Estimates, from a fitted model

# ML-estimated characteristic Debye temperature [K]
IrMn3B: 441
Sr2Zn5Sn: 273
Os4TbAs12: 348
Ag2TiK2S4: 224
Rh3Zn2Al: 418
Ni2Ce4As5: 270
Rh4LuP2: 316
SrYb2Se4: 213
Ga6TlTbTe11: 172
Nd0.94Er0.06: 162
Sn3Er5Na: 214
MgGd3 (Pnma): 185
Fe0.65Co0.35Sb2S4: 245
Ge3P5: 346
Hf0.64Ta0.36: 153
Fe0.1Mn0.9S: 311
TaNaS2: 356
Fe2Al3Sr: 384
NiYCeLa3Sb4: 214
NiMgSe2: 276
CuBaSb: 250
Al23B6: 519
Ge3ClSn4: 205
Al1.94Cr0.06O3: 958